Machine-learning estimates, not calculations

| crystal | theory | W_sep [J m⁻²] |
|---|---|---|
| ZrGe (001) [Pnma] on Hf2Si (101) [I4/mcm] | ML-estimated r²SCAN+rVV10 | 2.91 |